Surrogate-model predictions

Within ML-predicted HSE06, an interstitial C atom and an interstitial Ni atom on neighbouring sites in bixbyite In2O3 [Ia-3] (remark: shallow levels aren't counted) is found to have a transition level for +4/+2 relative to the VBM of 1.5 eV.
The Ag_Hf-Li_Hf pair in HfO2 [Pca21] was studied in surrogate HSE06 (remark: shallow levels aren't counted), where its thermodynamic charge transition level (-3/-4) from the valence band equals 2.15 eV.
Within ML-estimated HSE06, one Al atom in place of a host Y atom and Be occupying one Y site side by side in cubic Y2O3 [Ia-3] (remark: shallow levels aren't counted) is found to have a +1/0 thermodynamic level (from VBM) of 1.35 eV.
Within ML-HSE06, Sn on Si's site next to Y on Si's site in β-Si3N4 (remark: shallow levels aren't counted) is found to have a ε(-1/-2) referenced to the valence band edge of 5.41 eV.
Ba substituting for Ga paired with In substituting for Ga at nearest-neighbour distance in wurtzite GaN was studied in ML-HSE06 (remark: shallow levels aren't counted), where its energy of the +1/0 transition above the valence band top equals 0.62 eV.
Within ML-estimated HSE06, scandium substituting for germanium beside a sulfur atom occupying an oxygen site in hexagonal GeO2 (remark: shallow levels aren't counted) is found to have a ε(0/-1) referenced to the valence band edge of 2.93 eV.
A nearest-neighbor pair of a Ti_Hf substitution and a Mg_Zr substitution in HfZrO4 [Pc] (an ordered alloy) was studied in estimated HSE06 (remark: shallow levels aren't counted), where its 0/-2 level, VBM-referenced equals 1.18 eV.
The As_Zr-C_O complex in m-ZrO2 was studied in ML-predicted HSE06 (remark: shallow levels aren't counted), where its transition level above valence band (+1/-1) equals 3.11 eV.
Within surrogate HSE06, a Zn_Si substitution next to interstitial O in α-quartz SiO2 [P3221] (remark: shallow levels aren't counted) is found to have a thermodynamic -2/-4 level above the valence band of 5.66 eV.
Within estimated HSE06, Al in place of one N atom paired with a N interstitial in wurtzite AlN [P63mc] (remark: shallow levels aren't counted) is found to have a transition level for +5/+4 relative to the VBM of 0.19 eV.
Within ML-estimated HSE06, S occupying one O site in the first coordination shell of one Nb atom in place of a host Ti atom in anatase TiO2 [I41/amd] (remark: shallow levels aren't counted) is found to have a +7/+5 level, VBM-referenced of 1.68 eV.
A vanadium dopant on a Si site next to a Ni interstitial defect in 4H-SiC [P63mc] was studied in ML-HSE06 (remark: shallow levels aren't counted), where its (2+/1+) level relative to the valence band maximum equals 0.31 eV.
The Al_O-W_Al pair in corundum (Al2O3) was studied in ML-predicted HSE06 (remark: shallow levels aren't counted), where its +5/+4 ionization level above the VBM equals 2.14 eV.
The In_Ga-Mo_Ga pair in beta-Ga2O3 [C2/m] was studied in estimated HSE06 (remark: shallow levels aren't counted), where its +1/0 ionization level above the VBM equals 3.14 eV.
Within estimated HSE06, the nearest-neighbour configuration of a single H interstitial and interstitial Ni in cubic BN (remark: shallow levels aren't counted) is found to have a ε(+1/0) − E_V of 3.79 eV.
One K atom in an interstitial position and one Pd atom in place of a host Si atom on neighbouring sites in diamond cubic Si [Fd-3m] was studied in ML-estimated HSE06 (remark: shallow levels aren't counted), where its thermodynamic charge transition level (+1/0) from the valence band equals 0.54 eV.